Values estimated by a neural network for materials that may not exist

[ML-r²SCAN+rVV10] Pm-3m ScRh3(100) on F-43m InSb(110) (remark: this method failed a lab check): work of separation = 2.83 J/m2
[ML-r²SCAN+rVV10 with HSE06 band edges] Sb(0001) coating on CaTiO3(001) (orthorhombic perovskite type): Schottky barrier to the conduction band = 0.86 eV
[ML-DFT (r2SCAN)] MnRuSi in I4mm: formation energy per atom = -0.43 eV atom⁻¹
[ML-r²SCAN+rVV10] Cu3MgTe4 in Cm, (100) surface: E_surf = 0.42 J/m2